Machine-learning estimates, not calculations

At the ML-estimated r2SCAN+rVV10 level, a film of hexagonal La(0001) on orthorhombic LiC(101) (remark: this method failed a lab check: work of separation) shows a work of interfacial separation of 1.27 J/m2.
According to ML-estimated r2SCAN+rVV10, a film of cubic NdB6(111) on bcc Li(111) has a work of interfacial separation of 1.54 J/m2.
At the ML-estimated r2SCAN+rVV10 level, a film of tetragonal HfH2(101) on hexagonal ZnO(10-10) (remark: this method failed a lab check: work of separation) shows a work of interfacial separation of 2.07 J/m2.
According to ML-estimated r2SCAN+rVV10, Pnma YF3(010) on P42/m PdS(100) has a work of interfacial separation of 0.32 J/m2.
At the ML-estimated r2SCAN+rVV10 level, a film of cubic CoSi(100) on ε-Cu15Si4(100) shows a work of interfacial separation of 2.99 J/m2.
According to ML-estimated r2SCAN+rVV10, the Li2O(111)–La(001) interface (remark: this method failed a lab check: a work of adhesion's change between two substrates) has a work of separation (WoS) of 0.45 J/m2.
According to ML-estimated r2SCAN+rVV10, a film of η′-Cu6Sn5(001) on orthorhombic TaVO5(100) (remark: this method failed a lab check: work of separation) has a work of interfacial separation of 0.55 J/m2.
According to ML-estimated r2SCAN+rVV10, R-3c LaCuO3(11-20) on Fm-3m CaF2(110) (remark: this method failed a lab check: work of separation) has a work of interfacial separation of 0.86 J/m2.
According to ML-estimated r2SCAN+rVV10, a film of fluorite-type NiSi2(111) on orthorhombic ScGe(010) has a work of interfacial separation of 1.97 J/m2.
According to ML-estimated r2SCAN+rVV10, the LaPO4(010)–V(110) interface (remark: this method failed a lab check: a work of adhesion's change between two substrates) has a work of separation (WoS) of 0.97 J/m2.
At the ML-estimated r2SCAN+rVV10 level, Sc(0001) on Al-ended AlB2(0001) (aluminium diboride structure) (remark: this method has passed no lab check, and failed one on pairs that react) shows a work of separation (WoS) of 3.15 J/m2.
At the ML-estimated r2SCAN+rVV10 level, the Hf-terminated HfB2(0001)–Rh(001) interface (remark: this method has passed no lab check, and failed one on pairs that react) shows a work of separation (WoS) of 6.61 J/m2.
According to ML-estimated r2SCAN+rVV10, a film of orthorhombic Ag3Sn(100) on orthorhombic InS(101) (remark: this method failed a lab check: work of separation) has a work of interfacial separation of 0.79 J/m2.
At the ML-estimated r2SCAN+rVV10 level, the diamond-structured C(001)–Rh(001) interface (remark: this method failed its lab check) shows a work of separation (WoS) of 4.01 J/m2.
At the ML-estimated r2SCAN+rVV10 level, a film of hexagonal SrAgP(10-12) on monoclinic SrAl4O7(100) shows a work of interfacial separation of 0.97 J/m2.
According to ML-estimated r2SCAN+rVV10, Pm-3n W(100) on Cmcm ZrSi2(010) has a work of interfacial separation of 5.59 J/m2.
At the ML-estimated r2SCAN+rVV10 level, a film of hexagonal InGaO3(0001) on orthorhombic Au2O3(100) shows a work of interfacial separation of 1.18 J/m2.
At the ML-estimated r2SCAN+rVV10 level, P6/mmm SrAg5(0001) on P-3m1 NiTe2(0001) shows a work of interfacial separation of 1.29 J/m2.
At the ML-estimated r2SCAN+rVV10 level, Fm-3m BaS(100) on Amm2 BaTiO3(100) shows a work of interfacial separation of 0.76 J/m2.
According to ML-estimated r2SCAN+rVV10, a film of orthorhombic SrCO3(101) on cubic MgS(100) has a work of interfacial separation of 0.48 J/m2.
At the ML-estimated r2SCAN+rVV10 level, a film of tetragonal MoSi2(001) on fcc Pt(111) shows a work of interfacial separation of 4.96 J/m2.
According to ML-estimated r2SCAN+rVV10, Pm-3m Pd3Sn(110) on Cmcm YGe3(010) has a work of interfacial separation of 3.78 J/m2.
According to ML-estimated r2SCAN+rVV10, a film of cubic Fe3O4(111) on rhombohedral CaPtF6(01-12) (remark: this method failed a lab check: work of separation) has a work of interfacial separation of 2.94 J/m2.
At the ML-estimated r2SCAN+rVV10 level, a film of cubic SrPd2(111) on wurtzite-derived Zn2PN3(100) (remark: this method failed a lab check: work of separation) shows a work of interfacial separation of 1.47 J/m2.